Surrogate-model predictions

Al_i carrying total charge +1 in GeO2 (rutile) was studied in estimated r2SCAN, where its migration barrier equals 1.26 eV.
Within ML-predicted r2SCAN, interstitial Ga [+3] in Si3N4 (β-phase) is found to have an activation energy for migration of 0.11 eV.
Within ML-HSE06, Mg on C's site next to interstitial Na in 3C-SiC in F-43m is found to have a binding energy (positive if they attract) (between neutral defects) of 2.16 eV.
Within surrogate HSE06, an interstitial Cu atom and Cu at an interstitial site side by side in alpha-Al2O3 in R-3c is found to have an energy released by the reaction Cu_i(+2) + Cu_i(+3) → Cu_i–Cu_i(+5) of -1.57 eV.